Compound	Symmetry	Case	Method	Remark	Result
AlAs/GaP on Zn0.9375Mg0.0625S(110)	-	-	ML-HSE06 + spin-orbit coupling	this method failed a lab check	barrier height for electrons going from AlAs to GaP 0.59 eV
YFe(001) surface	P4/nmm	-	an ML model of the study of adsorption in HSE06 (starting from r2SCAN's structures)	-	CO adsorption energy (HSE06) -2.40 eV
CuDySi	P63/mmc	-	ML-DFT-HSE06	4f levels left out	predicted band-gap energy 0.00 eV
crystalline NbRuC2 on top of HfO2, with 2 interfacial O atoms per nm²	-	-	ML-DFT-r2SCAN	a learned potential made the glass	unrelaxed interfacial separation energy per unit area 2.91 J/m2
OsSbS(110) surface	Pbca	from the bulk band edges	ML-DFT-r2SCAN	-	valence band maximum below the vacuum level 5.07 eV
C10H14N2O5	P1	-	ML-r2SCAN+rVV10	-	shear modulus G 7.0 GPa
Ca3Al on top of SiO2	-	-	ML-DFT-r2SCAN	a learned potential made the glass; this method failed a lab check	effective gate work function φ_m,eff 2.94 eV
silicon nitride (Si3N4)	P63/m	(11-20) surface plane, from the bulk band edges	ML-DFT-r2SCAN	-	valence band maximum below the vacuum level 6.14 eV
AIS (AgInS2)	R-3m	(11-26) surface plane	ML-DFT-r2SCAN	-	DFT-r2SCAN adsorption energy of atomic fluorine 0.54 eV
Li2Cd8HgO9	Pm-3m	(100) surface	ML-DFT-r2SCAN	-	electron work function 4.09 eV
MnB2O	I41/amd	-	ML-DFT-r2SCAN	-	bulk elastic modulus 180 GPa
melt-quenched amorphous In0.44Ti0.34Te0.22	-	-	ML-r2SCAN+rVV10	a learned potential made the glass	density (d) 6.21 g/cm3
Hg3AuSn4	P4/mmm	-	ML-DFT-r2SCAN	-	bulk elastic modulus 54 GPa
In6K2Sb7P5	Pa-3	temperature: 300 K	ML-r2SCAN+rVV10	-	isotope-pure lattice thermal conductivity (LTC) 1.13 W m⁻¹ K⁻¹
β-In0.5Ga1.5O3/β-Al1.25Ga0.75O3 heterojunction on a (010) β-Ga2O3 substrate	-	-	an ML model of a dielectric-dependent hybrid + spin-orbit coupling	this method failed a lab check	barrier height for holes going from β-In0.5Ga1.5O3 to β-Al1.25Ga0.75O3 0.10 eV
IrNi2V	I4/mmm	Ir diffusion via vacancies, path: the easiest	ML-r2SCAN on a learned potential's paths	-	barrier height for migration 2.28 eV
largely disordered BaTa on amorphous HfO2 with 7 O/nm² between them	-	-	ML-DFT-r2SCAN	a learned potential made the glass	unrelaxed interfacial separation energy per unit area 2.76 J/m2
Al0.5Ga0.5As/AlP heterojunction on a (001) AlAs0.75Sb0.25 substrate	-	-	ML-HSE06 + spin-orbit coupling	this method failed a lab check	barrier height for holes going from Al0.5Ga0.5As to AlP 0.55 eV
Tc6Cr3Ti2C18	P63/mmc	-	ML-r2SCAN, quasi-harmonic to first order	-	mean linear thermal expansion coefficient at 300 K from r2SCAN 5.0 ppm/K
AuFe4ZnAl2	P-6m2	-	ML-DFT-r2SCAN	-	shear modulus G 56 GPa
K6Rb6Zr3Po8O4	I4	-	ML-DFT-PBEsol	-	shear modulus G 8.0 GPa
Zr4Ca4N7	R3m	-	ML-DFT-r2SCAN	-	bulk elastic modulus 146 GPa
Fe2P3	I4/mmm	-	ML-DFT-r2SCAN	-	shear modulus G 140 GPa
PbHf0.25Sn0.75O3/LaGa0.25Sc0.75O3 on LaYO3(001)	-	-	an ML model of a dielectric-dependent hybrid + spin-orbit coupling	this method failed a lab check	barrier height for electrons going from PbHf0.25Sn0.75O3 to LaGa0.25Sc0.75O3 2.31 eV